Surrogate-model predictions

Q: What does ML-estimated r2SCAN+rVV10 give for P4/mmm MnAl(001) on Fd-3m Co3O4(100) (remark: this method failed a lab check: work of separation)?
A: The ideal work of separation is 3.53 J m⁻².

Q: What does ML-estimated r2SCAN+rVV10 give for Pm-3m RuAl(110) on P63/mmc Li3P(10-10) (remark: this method failed a lab check: work of separation)?
A: The ideal work of separation is 1.59 J m⁻².

Task: estimate the ML-estimated r2SCAN+rVV10 result for Pm-3m NiAl(110) on P63/mmc Al5C3N(0001) (remark: this method failed a lab check: work of separation).
Answer: ideal work of separation 1.24 J m⁻²

Q: What does ML-estimated r2SCAN+rVV10 give for LaGa₂(101̄1) on top of RbHoSe₂(101̄4) (remark: this method failed a lab check: work of separation)?
A: The ideal work of separation is 0.88 J m⁻².

Task: estimate the ML-estimated r2SCAN+rVV10 result for C2/m CoGe(100) on P-421m AgYTe2(001) (remark: this method failed a lab check: work of separation).
Answer: ideal work of separation 0.99 J m⁻²

Q: What does ML-estimated r2SCAN+rVV10 give for AlGaAs₂(001) [zincblende (100)] on top of Sr₃Sn₂O₇(100)?
A: The ideal work of separation is 1.08 J m⁻².

Task: estimate the ML-estimated r2SCAN+rVV10 result for Pt(111) on top of HfTe₃(001).
Answer: ideal work of separation 1.51 J m⁻²

Q: What does ML-estimated r2SCAN+rVV10 give for NaInSe₂(112̄0) on top of TiNiSn(110)?
A: The ideal work of separation is 2.21 J m⁻².

Task: estimate the ML-estimated r2SCAN+rVV10 result for V(110) on top of hexagonal GaN(101̄0) (remark: this method failed a lab check: work of separation).
Answer: ideal work of separation 3.41 J m⁻²

Task: estimate the ML-estimated r2SCAN+rVV10 result for LiTa₃O₈(110) on top of RbO(001).
Answer: ideal work of separation 0.58 J m⁻²

Q: What does ML-estimated r2SCAN+rVV10 give for Fe₃C(110) on top of CaAg(010)?
A: The ideal work of separation is 2.15 J m⁻².

Q: What does ML-estimated r2SCAN+rVV10 give for ZrGe(001) on top of ZrTe(101̄1)?
A: The ideal work of separation is 2.24 J m⁻².

Q: What does ML-estimated r2SCAN+rVV10 give for Bi(0001) deposited on rock salt-structured TiN(110) (remark: this method has passed no lab check, and failed one on pairs that react)?
A: The ideal work of separation is 1.02 J m⁻².

Task: estimate the ML-estimated r2SCAN+rVV10 result for Pnma NiSi(111) on Pnma ThS2(100) (remark: this method failed a lab check: work of separation).
Answer: ideal work of separation 1.31 J m⁻²

Q: What does ML-estimated r2SCAN+rVV10 give for P-6m2 NbN(10-12) on P4/nmm SnO(001) (remark: this method failed a lab check: work of separation)?
A: The ideal work of separation is 1.47 J m⁻².

Task: estimate the ML-estimated r2SCAN+rVV10 result for NiB(010) on top of Au₂O₃(010) (remark: this method failed a lab check: work of separation).
Answer: ideal work of separation 2.06 J m⁻²

Q: What does ML-estimated r2SCAN+rVV10 give for ZnO(101̄0) on top of SrZrN₂(101̄4)?
A: The ideal work of separation is 1.41 J m⁻².

Task: estimate the ML-estimated r2SCAN+rVV10 result for ZrTe₂(0001) on top of IrO₂(100).
Answer: ideal work of separation 0.44 J m⁻²

Task: estimate the ML-estimated r2SCAN+rVV10 result for Mg(101̄0) on top of Ba₃P₂O₈(011̄5) (remark: this method failed a lab check: work of separation).
Answer: ideal work of separation 0.88 J m⁻²

Task: estimate the ML-estimated r2SCAN+rVV10 result for I4/mcm Cr5B3(001) on Pm-3m Cu3Au(100).
Answer: ideal work of separation 4.64 J m⁻²

Task: estimate the ML-estimated r2SCAN+rVV10 result for tetragonal YSi₂(103) on top of Ta₂AlC(0001).
Answer: ideal work of separation 3.96 J m⁻²

Task: estimate the ML-estimated r2SCAN+rVV10 result for P6/mmm LaZn5(10-10) on P4/mbm V3B2(110).
Answer: ideal work of separation 3.68 J m⁻²

Task: estimate the ML-estimated r2SCAN+rVV10 result for Fd-3m LuRh2(100) on P-3m1 CaCd2P2(0001) (remark: this method failed a lab check: work of separation).
Answer: ideal work of separation 2.49 J m⁻²

Q: What does ML-estimated r2SCAN+rVV10 give for Cmcm ZrGe2(010) on Fm-3m Co(111)?
A: The ideal work of separation is 3.66 J m⁻².